Estimated by a model fitted to DFT

When rhombohedral Pt3Te4(0001) with a rhombohedral Ti5Al2C3(0001) overlayer is calculated with ML-predicted r2SCAN+rVV10, the work of separation is 2.69 J/m2.
When cubic Cu3NbS4(110) with a rhombohedral MnTiO3(01-12) overlayer is calculated with ML-predicted r2SCAN+rVV10, the work of separation is 0.74 J/m2.
When Fm-3m HoTe(100) on P-4m2 Ga2AsP(100) [zincblende (110)] is calculated with ML-predicted r2SCAN+rVV10 (remark: this method failed a lab check: work of separation), the work of separation is 0.92 J/m2.
When Ba(110) on TiO2(110) (brookite structure) is calculated with ML-predicted r2SCAN+rVV10 (remark: this method failed a lab check: a work of adhesion's change between two substrates), the work of separation is 1.99 J/m2.